Estimates, from a fitted model

# ML-estimated Debye temperature [K]; ML-estimated thermal expansion coefficient [10⁻⁶/K]; ML-estimated tensile modulus [GPa]
Sr7DyGePt6: 193, 15.4, 65
TbCu3.17Ga8.83: 339, 17.3, 133
YAu2Ge2: 215, 15.3, 81
NaNi2As2: 256, 23.2, 64
Ti2.9Zr2.1Sn3: 324, 11.1, 153
LaFePO0.87F0.13: 359, 13.3, 131
Fe2.64Ge0.95Sn0.05Te2: 219, 14.9, 63
SeCu3 (Pmmn): 236, 18.3, 72
V2Cu3PbBr2O8: 271, 10.3, 62
ZrRhPd: 300, 9.6, 183
Ti2Ir: 329, 9.1, 183
Bi3IrPd: 157, 12.6, 72
KCdP: 259, 22.6, 54
Sb2Se0.15S0.85O6: 248, 15.6, 42.7
CrTeBr: 194, 19.1, 39.7
MnPS2.7Se0.3: 247, 12.4, 46.3
Lu0.45Sc0.55MnSi: 399, 12.3, 173
Mn0.3Co0.7: 443, 11.0, 195
Ta2Ni0.57Zn0.43: 308, 7.8, 241
F0.22Cl0.78: 157, 43.4, 10.7
LuCoSb2: 257, 12.4, 116
Ca0.61Sr0.39Pd3P: 228, 14.6, 116
LaONdS2: 292, 11.8, 100
K2Cr3P3: 279, 21.4, 57